Surrogate-model predictions

{"compound": "Zr5Si3(10-10) [P63/mcm] covered by YPt2(110) [Fd-3m]", "method": "surrogate r²SCAN+rVV10", "separation work [J/m²]": 4.3}
{"compound": "Pm-3n V3Sb(110) on Fm-3m Co2MnGe(110)", "method": "surrogate r²SCAN+rVV10", "separation work [J/m²]": 5.1}
{"compound": "PbBr2(001) [Pnma] covered by Mn2Au(110) [I4/mmm]", "method": "surrogate r²SCAN+rVV10", "remark": "this method failed a lab check: work of separation", "separation work [J/m²]": 0.7}
{"compound": "Ba3TiS5(001) [I4/mcm] covered by LaSeF(10-10) [P63/mmc]", "method": "surrogate r²SCAN+rVV10", "separation work [J/m²]": 0.8}
{"compound": "KF(100) [Fm-3m] covered by AuSn(10-10) [P63/mmc]", "method": "surrogate r²SCAN+rVV10", "remark": "this method failed a lab check: work of separation", "separation work [J/m²]": 0.3}
{"compound": "InSb(100) [F-43m] covered by Co2MnSi(111) [Fm-3m]", "method": "surrogate r²SCAN+rVV10", "remark": "this method failed a lab check: work of separation", "separation work [J/m²]": 2.6}
{"compound": "Cr3C(010) [Pnma] covered by VH2(111) [Fm-3m]", "method": "surrogate r²SCAN+rVV10", "separation work [J/m²]": 4.6}
{"compound": "PbCl2(100) [Pnma] covered by TaSb2(10-1) [C2/m]", "method": "surrogate r²SCAN+rVV10", "remark": "this method failed a lab check: work of separation", "separation work [J/m²]": 0.3}
{"compound": "MoS2(0001) [P63/mmc] covered by B(10-11) [R-3m]", "method": "surrogate r²SCAN+rVV10", "separation work [J/m²]": 1.2}
{"compound": "CaTi2O4(010) [Cmcm] covered by PtTe2(0001) [P-3m1]", "method": "surrogate r²SCAN+rVV10", "separation work [J/m²]": 1.2}
{"compound": "HfSe3(001) [P21/m] covered by LaRu2(100) [Fd-3m]", "method": "surrogate r²SCAN+rVV10", "remark": "this method failed a lab check: work of separation", "separation work [J/m²]": 1.8}
{"compound": "KLuS2(10-14) [R-3m] covered by LaPb3(110) [Pm-3m]", "method": "surrogate r²SCAN+rVV10", "remark": "this method failed a lab check: work of separation", "separation work [J/m²]": 0.6}
{"compound": "P6/mmm LaGa2(10-12) on Fm-3m Rh2P(100)", "method": "surrogate r²SCAN+rVV10", "separation work [J/m²]": 3.7}
{"compound": "Dy(10-11) [P63/mmc] covered by YCu5(11-21) [P6/mmm]", "method": "surrogate r²SCAN+rVV10", "separation work [J/m²]": 2.7}
{"compound": "ThRh3(100) [Pm-3m] covered by IrGe(001) [Pnma]", "method": "surrogate r²SCAN+rVV10", "separation work [J/m²]": 3.8}
{"compound": "Au(001)/ZrO2(001) (baddeleyite structure)", "method": "surrogate r²SCAN+rVV10", "remark": "this method failed a lab check: a work of adhesion's change between two substrates", "ideal work of separation (W_sep) [J/m²]": 0.9}